# ML estimates for possibly hypothetical materials (not calculations)

* monolayer SnSe on Ag(110): ML-r2SCAN+rVV10 with HSE06 band edges (remark: this method failed a lab check) Φ_Bn 0.6 eV
* RhTe2/single-layer BiOBr: ML-r2SCAN+rVV10 with HSE06 band edges (remark: this method failed a lab check) Φ_Bn 0.2 eV
* NbSe2/single-layer Bi2Te3: ML-r2SCAN+rVV10 with HSE06 band edges (remark: this method failed a lab check) Φ_Bn 0.4 eV
* monolayer WSSe (S side down) on Y(10-10): ML-r2SCAN+rVV10 with HSE06 band edges (remark: this method failed a lab check) Φ_Bn 0.8 eV
* monolayer HfSe2 on Tl(10-10): ML-r2SCAN+rVV10 with HSE06 band edges (remark: this method failed a lab check) Φ_Bn 0.2 eV
* Rh(110)/single-layer WSi2N4: ML-r2SCAN+rVV10 with HSE06 band edges (remark: this method failed a lab check) Φ_Bn 0.7 eV
* VN(100)/single-layer ZrS2: ML-r2SCAN+rVV10 with HSE06 band edges (remark: this method failed a lab check) Φ_Bn 0.3 eV
* ZrSiTe/single-layer ZrS2: ML-r2SCAN+rVV10 with HSE06 band edges (remark: this method failed a lab check) Φ_Bn 0.3 eV